Estimates, from a fitted model

# ML-estimated volume per atom [Å^3]; ML-estimated Young's modulus [GPa]
In<sub>6</sub>S<sub>8</sub>Sr, 23.4 55
strontium ytterbium copper oxide SrYb<sub>2</sub>CuO<sub>5</sub>, 12.59 147
Sr<sub>2</sub>SbBiO<sub>6</sub> [#87], 14.64 140
NdGaIr, 19.91 88
HgWN2, 14.05 137
CeAl<sub>2</sub>SiRu<sub>2</sub>, 17.26 175
Rb4CdNi3Xe2F16, 17.10 40.9
Ba<sub>2</sub>As<sub>2</sub>H<sub>4</sub>O<sub>9</sub>, 13.02 60
terbium phosphide Tb<sub>4</sub>P<sub>3</sub>, 23.5 113
Ta<sub>2</sub>H<sub>4</sub>N<sub>3</sub>, 8.44 182
Sb<sub>2.3</sub>In<sub>0.7</sub>S<sub>2</sub> [#12], 26.5 40.6
EuTeH<sub>3</sub>Cl<sub>3</sub>, 20.7 26.2
SbC<sub>3</sub>H<sub>8</sub>SF<sub>6</sub>, 11.41 12.1
LaPdHg, 23.4 69
RbCs2BO3, 21.5 26.2
Na4Si5O12, 13.11 81